Approximate values from a learned model for real and hypothetical materials.

crystal	space group	method	elastic constant C66 [GPa]
NbS3	P2_1/c	ML-r²SCAN+rVV10	33.5
Sc2Cu5In	Amm2	ML-r2SCAN	46.6
Sc6AgIn2S3	C2/m	ML-r2SCAN	42.1
Ca4Ho10Ga7Si3	P4/mmm	ML-r2SCAN	47.5
Mn2As2O7	P-1	ML-r²SCAN+U	38.9
Zr4NiZn	P4/mcc	ML-r2SCAN	13.4
Hf3PtC	Cmcm	ML-r2SCAN	103.9
B8H10CdCl2N4	Pc	ML-r²SCAN+rVV10	8.3